Task: estimate the ML-DD-RSH-CAM result for lithium at the calcium position (Li_Ca) in monoclinic ordered Ba1.5Ca0.5P2O7 (space group #12) (remark: further charges may be stable).
Answer: transition level ε(0/-) measured from the VBM 2.59 eV